A fitted model's guesses for known or invented materials

Rb₂BeSnTe₂Se₂ (Cc) by ML-r2SCAN+rVV10 => shear modulus of elasticity 10 GPa
Mn₃ZnGa₈Se₁₂S₄ (P1) by ML-r2SCAN => shear modulus of elasticity 24 GPa